Surrogate-model predictions

Formula & Case & Theory & Remark & Result \\
\hline
α-Al2O3 & nearest-neighbour pair of one Nb atom in place of a host Al atom and the Cl-on-O substitution & ML-HSE06 & - & charge-conserving binding energy for Cl_O(+1) + Nb_Al(+2) → Cl_O–Nb_Al(+3) -0.73 eV \\
monoclinic ZrO2 & W on Zr's site next to interstitial Na & ML-HSE06 & shallow levels aren't counted & E(+1/0) − E_VBM 4.51 eV \\